Approximate values from a learned model for possibly hypothetical materials:

At the ML-r²SCAN level, Zn2CaV2O8 [R-3m, no. 166] shows a longitudinal sound speed of 6.06 km/s.
At the ML-r²SCAN level, AgAlTe2O8 [Cmmm] shows a longitudinal sound speed of 6.35 km/s.
According to ML-r²SCAN, Sr5Ga4Ru [P4/mmm, no. 123] has a longitudinal sound speed of 3.66 km/s.
According to ML-r²SCAN, Ti2NiAuIn4 [Amm2, no. 38] has a longitudinal sound speed of 4.16 km/s.
According to ML-r²SCAN, YCo3Si4 [R3, no. 146] has a longitudinal sound speed of 7.22 km/s.
According to ML-r²SCAN, Mg2ZrMn2Se8 [Pmm2, no. 25] has a longitudinal sound speed of 3.76 km/s.
At the ML-r²SCAN level, Ba8Ga6SiGe [Pmm2, no. 25] shows a longitudinal sound speed of 3.13 km/s.
According to ML-r²SCAN, Fe2RhAl [I-4, no. 82] has a longitudinal sound speed of 5.79 km/s.
According to ML-r²SCAN, Mg25Cu9Ir2Rh10 [Imm2] has a longitudinal sound speed of 5.07 km/s.
According to ML-r²SCAN, B2ZnTiO6 [P2_1/c, no. 14] has a longitudinal sound speed of 8.15 km/s.
According to ML-r2SCAN+rVV10, IrSO4 [C2/m] has a longitudinal sound speed of 4.39 km/s.
At the ML-r²SCAN level, LaY3Ir5Ru8 [Cmc2_1, no. 36] shows a longitudinal sound speed of 4.86 km/s.
At the ML-r2SCAN+rVV10 level, C4H16Ga2MnO4S4 [C2/c, no. 15] shows a longitudinal sound speed of 3.92 km/s.
According to ML-r²SCAN, MgVTi4 [P6/mmm, no. 191] has a longitudinal sound speed of 6.14 km/s.
At the ML-r2SCAN+rVV10 level, C4H3KI2O2S [P2/c, no. 13] shows a longitudinal sound speed of 2.70 km/s.
At the ML-r²SCAN level, V8ZnCd7Au16S32 [Pmn2_1, no. 31] shows a longitudinal sound speed of 3.28 km/s.